Machine-learning estimates, not calculations

## film of magnesium diboride (10-11) (P6/mmm) on strontium sulfide (100) (Fm-3m)
ML-estimated r²SCAN+rVV10 results
remark: this method failed a lab check: work of separation
work of separation: 0.68 J/m^2

## zirconium monosilicide (210) (FeB structure) covered by cadmium (0001)
ML-estimated r²SCAN+rVV10 results
remark: this method has passed no lab check, and failed one on pairs that react
work of separation: 1.54 J/m^2

## film of Ti₃InN (110) (Pm-3m) on silver (110) (Fm-3m)
ML-estimated r²SCAN+rVV10 results
work of separation: 3.68 J/m^2

## lithium fluoride (110) (rock salt structure) covered by strontium (001)
ML-estimated r²SCAN+rVV10 results
remark: this method failed a lab check: a work of adhesion's change between two substrates
work of separation: 0.48 J/m^2

## film of LaCu₂ (0001) (P6/mmm) on neodymium monotelluride (100) (Fm-3m)
ML-estimated r²SCAN+rVV10 results
work of separation: 1.59 J/m^2

## film of tantalum carbide (100) (Fm-3m) on LaNi₂ (100) (Fd-3m)
ML-estimated r²SCAN+rVV10 results
work of separation: 2.82 J/m^2

## boron nitride (110) (zinc blende structure) covered by gold (111)
ML-estimated r²SCAN+rVV10 results
remark: this method failed its lab check
work of separation: 0.73 J/m^2

## film of lanthanum scandate (001) (Pnma) on bismuth oxyiodide (001) (P4/nmm)
ML-estimated r²SCAN+rVV10 results
work of separation: 0.39 J/m^2

## Pbcn V2C(010) on I4/mmm Li2CN2(101)
ML-estimated r²SCAN+rVV10 results
remark: this method failed a lab check: work of separation
work of separation: 1.48 J/m^2

## film of tantalum hemicarbide (0001) (P-3m1) on calcium stannate (100) (Pnma)
ML-estimated r²SCAN+rVV10 results
remark: this method failed a lab check: work of separation
work of separation: 3.66 J/m^2

## Fd-3m YNi2(100) on Fm-3m VH2(111)
ML-estimated r²SCAN+rVV10 results
work of separation: 2.8 J/m^2

## P6/mmm YB2(11-20) on Pm-3m PaIr3(110)
ML-estimated r²SCAN+rVV10 results
work of separation: 5.25 J/m^2

## potassium chloride (001) (rock salt structure) covered by chromium (110)
ML-estimated r²SCAN+rVV10 results
remark: this method failed a lab check: a work of adhesion's change between two substrates
work of separation: 0.5 J/m^2

## titanium dioxide (001) (brookite structure) covered by beryllium (0001)
ML-estimated r²SCAN+rVV10 results
remark: this method failed a lab check: a work of adhesion's change between two substrates
work of separation: 1.43 J/m^2

## film of tungsten carbide (11-20) (P-6m2) on Pd₂Ge (10-10) (P-62m)
ML-estimated r²SCAN+rVV10 results
work of separation: 3.58 J/m^2

## film of TiGa₃ (001) (I4/mmm) on germanium selenide (001) (Pnma)
ML-estimated r²SCAN+rVV10 results
remark: this method failed a lab check: work of separation
work of separation: 1.31 J/m^2